formula & space group & case & theory & remark & result \\
\hline
MgSi5 & Cmcm & at 300 K & ML-r2SCAN & - & frequency below which heat is carried (90%) 221 cm-1 \\
Y$_{2}$MnIr$_{3}$ & R$\bar{3}$m, rhombohedral & - & ML-r2SCAN & - & interband ε2 (2 eV) 25.0 \\
Zr$_{3}$Co$_{2}$Ge$_{4}$ & C2/m, monoclinic & - & ML-r2SCAN & - & interband ε2 (1.25 eV) 28.3 \\
PbF$_{2}$ (lead(II) fluoride) & C2/c, monoclinic & - & ML-r2SCAN + SOC & - & valence spin splitting 0.00 meV \\
Ca$_{2}$NiP$_{2}$ & P3m1, trigonal & - & ML-r2SCAN+rVV10 & - & absorption of a small sphere in water (700 to 1350 nm) 8.00 μm²/μm³ \\
Na$_{3}$AuGa$_{4}$ & Pmmn, orthorhombic & - & ML-r2SCAN & - & volume 22.8 Å³ per atom \\
LaIBrH & R3m, rhombohedral & - & ML-r2SCAN+rVV10 & - & cohesive energy with spin-orbit coupling 3.91 eV/atom \\
Ag$_{4}$BeSi$_{2}$S$_{7}$ & Cc, monoclinic & Si vacancy, under the most favorable growth conditions for the defect & ML-r2SCAN with HSE06 band edges & further charges may be stable & formation energy with Fermi level at valence band top (charge -1) 2.86 eV \\
SmAuGa & Pnma & - & ML-r2SCAN & - & reflectance (450 nm) 41.4 % \\
TaNbTi & Fmm2, orthorhombic & - & ML-r2SCAN & - & formation energy with spin-orbit coupling 0.04 eV/atom \\
Y6Mn2VW6N5O21 & P-1 & - & ML-HSE06, on the structure from r2SCAN+U, of the electrons alone, at long wavelengths & - & refractive index 2.38 \\
Zn$_{4}$Rh$_{5}$ & I4/mmm, tetragonal & - & ML-r2SCAN & - & absorption of a small sphere in water (700 to 1350 nm) 3.36 μm²/μm³ \\
Nb$_{2}$Fe$_{6}$Ti & P3, trigonal & - & ML-r2SCAN & - & rms Fermi velocity 2.04 ×10⁵ m/s \\
HgBe$_{3}$I$_{8}$ & Cc, monoclinic & - & ML-r2SCAN+rVV10 shifted to the HSE06 gap & - & efficiency of an ideal solar cell 0.5 μm thick by direct absorption 2.2 % \\
Pb$_{4}$Ge$_{4}$O$_{13}$ & P1, triclinic & - & ML-r2SCAN+U shifted to the HSE06 gap & - & estimated onset above band gap 0.208 eV \\
NaSnAs & P6$_{3}$mc, hexagonal & - & ML-GW (G₀W₀@r2SCAN) & - & estimated least direct gap with spin-orbit coupling 1.31 eV \\
Sr$_{5}$Pd$_{4}$Ir & P4/mmm, tetragonal & - & ML-r2SCAN & - & elastic constant (C12) 35 GPa \\
MnRh$_{6}$Ir & P4/mmm, tetragonal & - & ML-r2SCAN & - & elastic constant (C66) 181.0 GPa \\
Nb$_{14}$WGa & Cmmm, orthorhombic & - & ML-r2SCAN & - & permittivity at 633 nm (ε1) -9.0 \\
ErAuSn(100)/cubic ZnS(100) heterointerface & - & - & ML-r2SCAN+rVV10 with HSE06 band edges & 4f levels left out & conduction offset (film less substrate) -1.04 eV \\
ScNb2O4 & Pbcm & - & ML-r2SCAN & - & Debye temperature of the mean phonon frequency 711 K \\
BaCa$_{2}$TiO$_{5}$ & Immm, orthorhombic & 300 K & ML-r2SCAN & - & median lifetime (heat carriers) 2.74 ps \\
WNi$_{4}$Y$_{5}$ & P4/mmm, tetragonal & - & ML-r2SCAN & - & elastic constant (C13) 63 GPa \\
Sc$_{9}$Cu$_{2}$ & Pmmm, orthorhombic & - & ML-r2SCAN & - & net magnetic moment 0.008 μB per atom \\